Machine-learning estimates for known or invented materials

Q: What does ML-r²SCAN+rVV10 give for tetragonal Nb2SnTe6Au (P4mm)?
A: The wavelength of the dip in R(λ) is 525 nm.

Q: What does ML-r2SCAN give for tetragonal Ca2NiMnGe2 (P-4m2)?
A: The wavelength of the dip in R(λ) is 484 nm.